cubic EuF2, F diffusing interstitially, ion charge: -1, path: the easiest | ML-r2SCAN on a learned potential's paths | migration barrier: 0.57 eV
GdCuO2 (R-3m), Cu migration by the interstitial mechanism, charge: 1, path: the easiest | ML-HSE06 on a learned potential's paths | migration barrier: 0.40 eV
AgAlO2 (R-3m), Ag diffusion via vacancies, ion charge: 1, path: the easiest | ML-r2SCAN on a learned potential's paths | migration barrier: 0.64 eV
C17H19MnO2 (P-1), H migration by the vacancy mechanism, charge: 2, path: the easiest | ML-r2SCAN on a learned potential's paths | migration barrier: 0.75 eV